Approximate values: calculated results with some random noise added.

When tetragonal CuPN2 (101) on tetragonal FeF2 (001) is treated with approximate r²SCAN+rVV10 with HSE06 band edges, the conduction offset (film less substrate) is about -0.31 eV.
In the approximate r²SCAN+rVV10 with HSE06 band edges description of monoclinic HfO2 (11-1) on orthorhombic Ag2GeS3 (100), the conduction offset (film less substrate) is about 2.1 eV.
The short answer is that the approximate r²SCAN+rVV10 with HSE06 band edges conduction offset (film less substrate) for tetragonal Ca3BN3 (110) on trigonal HfS2 (0001) is 0.17 eV.
For orthorhombic Cs2P3 (111) on InSe (0001) (P6_3/mmc), approximate r²SCAN+rVV10 with HSE06 band edges gives the conduction offset (film less substrate) as 1.74 eV.
Note that the approximate r²SCAN+rVV10 with HSE06 band edges conduction offset (film less substrate) for Pm-3m BaSnO3(110) on I-42d SiO2(100) is about -3.76 eV.
System: tetragonal WO3 (001) on cubic C (100); functional: approximate r²SCAN+rVV10 with HSE06 band edges; conduction offset (film less substrate): about -3.9 eV.
Q: What is the approximate r²SCAN+rVV10 with HSE06 band edges conduction offset (film less substrate) for F-43m InSb(110) on Imma MgB7(011)? A: -1.67 eV.
What does approximate r²SCAN+rVV10 with HSE06 band edges give for the conduction offset (film less substrate) of tetragonal ZnGa2Te4 (100) on tetragonal InGaAs2 (001) [zincblende (100)]? -0.29 eV.
When orthorhombic Cs2Se3 (010) on orthorhombic Pb2OClF (010) is treated with approximate r²SCAN+rVV10 with HSE06 band edges, the conduction offset (film less substrate) is 0.8 eV.
The approximate r²SCAN+rVV10 with HSE06 band edges result for the conduction offset (film less substrate) of P21/c ZrO2(110) on P4/nbm BaAl2Te4(100) is 2.6 eV.
In this work, the conduction offset (film less substrate) for cubic PbS (100) on hexagonal InGaO3 (11-20) at the approximate r²SCAN+rVV10 with HSE06 band edges level is -0.67 eV.
For F-43m ZnSe(110) on F-43m CdTe(110), the conduction offset (film less substrate) expected from approximate r²SCAN+rVV10 with HSE06 band edges is 0.54 eV.
For F-43m InAs(110) on Fddd SrN6(011), the approximate r²SCAN+rVV10 with HSE06 band edges conduction offset (film less substrate) is -2.3 eV.
Going by approximate r²SCAN+rVV10 with HSE06 band edges, the conduction offset (film less substrate) for hexagonal CdS (10-10) on tetragonal LaOF (101) should be -2.3 eV.
According to approximate r²SCAN+rVV10 with HSE06 band edges, the conduction offset (film less substrate) for orthorhombic Sc2S3 (001) on tetragonal InGaAs2 (100) [zincblende (110)] equals about 0.12 eV.
The approximate r²SCAN+rVV10 with HSE06 band edges result for the conduction offset (film less substrate) of cubic ZnS (100) on tetragonal ZrO2 (100) is -0.14 eV.
Checked the approximate r²SCAN+rVV10 with HSE06 band edges conduction offset (film less substrate) for hexagonal Na3Sb (0001) on rhombohedral CaSnO3 (0001) and got -0.1 eV.
Applied to Pm-3m K3OI(110) on Ibam Ba2ZnSb2(010), approximate r²SCAN+rVV10 with HSE06 band edges gives the conduction offset (film less substrate) as about 0.4 eV.
